All values below are estimates from a machine-learned model of what the named method would give, not calculations or measurements. Some random noise has been added.

For the nearest-neighbour pair of the V_O defect and Pd at an interstitial site in ZrO2 (P21/c), we find the ML-HSE06 pair binding strength (energy by which the neutral pair lies below its separate neutral constituents) to be about 2.58 eV.
The predicted binding energy (cost of moving the two defects far apart, all species neutral) for a complex of one Al atom in an interstitial position and the Ag_i defect at nearest-neighbour separation in WS2 (P63/mmc), using ML-HSE06, is 0.8 eV.
ML-HSE06 neutral-pair binding energy (positive when the pair is more stable than its separate neutral parts) for the nearest-neighbour pair of Bi on the O sublattice and the O monovacancy in polar orthorhombic HfO2: about 4.1 eV.
At the ML-HSE06 level, the pair binding energy for the Zr_Ti substitutional defect and the Si_Ti substitutional defect on neighbouring sites in tetragonal SrTiO3 (remark: all defects neutral) is 0.28 eV.
Modelling the 1NN complex of the Au_Zn substitutional defect with the Sc_i defect in ZnO (P63mc) with ML-HSE06, one finds that the neutral-state binding energy is 4.3 eV.
This section concerns a pair of adjacent defects in monolayer MoS2 comprising Cl on the S sublattice and a single Mo adatom, whose association energy (energy released on pairing, with all species neutral) in ML-HSE06 is about 2.2 eV.
The ML-HSE06 binding energy (cost of moving the two defects far apart, all species neutral) for the product of an extra H atom between lattice sites falling into the S monovacancy in zinc-blende ZnS is 3.50 eV.
The defect-pair binding energy (all species neutral, positive for attraction) that ML-HSE06 assigns to one Cl atom in place of a host N atom directly beside a single Cr atom replacing Al in AlN is 1.5 eV.
[ML-HSE06] The neutral-pair binding energy for the 1NN complex of one Ni atom in an interstitial position with a single Al atom replacing B in BN (P63/mmc) is about 1.83 eV.
For the Ni_i defect with a single Nb atom replacing N as its nearest neighbour in Si2N2O (Cmc21), ML-HSE06 gives the binding energy (separated minus paired, all defects neutral) as 1.0 eV.
Modelling a vacancy on the Se sublattice in the first coordination shell of the H-on-Se substitution in monolayer MoSe2 with ML-HSE06, one finds that the pair binding energy (neutral charge states, negative if unbound) is about 1.08 eV.
Going by ML-HSE06, the defect-pair binding energy (all species neutral, positive for attraction) for the nearest-neighbour pair of Si on the As sublattice and a single Hf interstitial in GaAs should be 2.2 eV.
ML-HSE06 | tetragonal SrTiO3 with F occupying one O site sitting right next to Cu substituting for Ti | neutral-state binding energy | 3.6 eV
